Estimated by a model fitted to DFT

| crystal | symmetry | system | functional | remark | result |
|---|---|---|---|---|---|
| wurtzite beryllium oxide | - | Sc–P defect pair (Sc$_{Be}$–P$_{Be}$) | surrogate HSE06 | shallow levels aren't counted | (0/2-) transition level below the conduction band 2.09 eV |
| diamond cubic Si | Fd-3m | Cr on Si's site next to In on Si's site | estimated HSE06 | shallow levels aren't counted | (0/-) acceptor level below the conduction band 0.05 eV |
| α-quartz SiO2 | P3221 | Zr on Si's site next to interstitial Fe | estimated HSE06 | shallow levels aren't counted | (-/2-) double acceptor level below the conduction band 0.1 eV |
| beta-Ga2O3 | C2/m | Ge on Ga's site next to Zn on Ga's site | ML-estimated HSE06 | shallow levels aren't counted | (2+/+) double donor level below the conduction band 3.85 eV |
| monoclinic zirconia | P2$_1$/c | Fe–vacancy defect pair (Fe$_{i}$–V$_{O}$) | estimated HSE06 | shallow levels aren't counted | (+/0) donor level below the conduction band 1.2 eV |
| wurtzite gallium nitride | - | As–Ag defect pair (As$_{N}$–Ag$_{Ga}$) | ML-HSE06 | shallow levels aren't counted | (+/0) donor level below the conduction band 2.62 eV |
| HfSiO4 | I41/amd | Nb on Hf's site next to Sn on Si's site | estimated HSE06 | shallow levels aren't counted | (-/3-) transition level below the conduction band 1.33 eV |
| hafnium oxide (HfO$_2$) | Pca2$_1$ | Ni–N defect pair (Ni$_{i}$–N$_{O}$) | ML-predicted HSE06 | shallow levels aren't counted | (-/3-) transition level below the conduction band 0.5 eV |
| carbon (C) | Fd$\bar{3}$m | P–Cl defect pair (P$_{C}$–Cl$_{C}$) | ML-predicted HSE06 | shallow levels aren't counted | (+/0) donor level below the conduction band 2.34 eV |